# Neural-network predictions for real and hypothetical materials (not calculations)

crystal & symmetry & functional & estimated bandgap [eV] \\
\hline
HfZr4MoN8 & Pm & ML-r²SCAN & 0.0 \\
Ni4GaZn3 & R3 & ML-r²SCAN & 0.0 \\
ordered LaGa0.5Al1.5 & Fmmm & ML-r²SCAN & 0.0 \\
Si23H14O & P-1 & ML-r2SCAN+rVV10 & 1.4 \\